{"formula": "Ta5Ni4P4 (tantalum nickel phosphide)", "sg": "I4/m, #87", "case": "(301) surface plane", "xc": "ML-r²SCAN", "E_vac − EF [eV]": 4.29}
{"formula": "Y2TaGaPdAu2 (10-11) surface", "sg": "P-6m2, #187", "xc": "ML-LDA", "E_vac − EF [eV]": 3.71}
{"formula": "Mn2Co3As (manganese cobalt arsenide)", "sg": "P63/mmc, #194", "case": "(10-13) surface plane", "xc": "ML-GGA-PBEsol", "E_vac − EF [eV]": 4.39}
{"formula": "Zr3AsS (130) surface", "sg": "Cmcm, #63", "xc": "ML-r²SCAN", "E_vac − EF [eV]": 3.50}
{"formula": "Cu2Sn2O5 (copper tin oxide)", "sg": "P4/mmm, #123", "case": "(102) surface plane", "xc": "ML-r2SCAN+rVV10", "E_vac − EF [eV]": 5.14}
{"formula": "ScGa3Ge (scandium gallium germanide)", "sg": "P4/mmm, #123", "case": "(102) surface plane", "xc": "ML-r²SCAN", "E_vac − EF [eV]": 4.13}
{"formula": "Zr14TaAl2N10", "sg": "Cmm2", "case": "(100) surface", "xc": "ML-r2SCAN+rVV10", "E_vac − EF [eV]": 3.34}
{"formula": "Co9Sn4H2", "sg": "Pca21", "case": "(100) surface", "xc": "ML-r²SCAN", "E_vac − EF [eV]": 4.45}
{"formula": "Cu4ScTi3Ru4O24", "sg": "Immm", "case": "(010) surface", "xc": "ML-r²SCAN", "E_vac − EF [eV]": 6.67}
{"formula": "Y7Au2S2 (yttrium gold sulfide)", "sg": "Imm2, #44", "case": "(010) surface plane", "xc": "ML-r²SCAN", "E_vac − EF [eV]": 3.14}
{"formula": "MoTc4P3 (molybdenum technetium phosphide)", "sg": "Cmcm, #63", "case": "(110) surface plane", "xc": "ML-r²SCAN", "E_vac − EF [eV]": 4.81}
{"formula": "Nb5Si4 (niobium silicide)", "sg": "Cmce, #64", "case": "(100) surface plane", "xc": "ML-r²SCAN", "E_vac − EF [eV]": 4.55}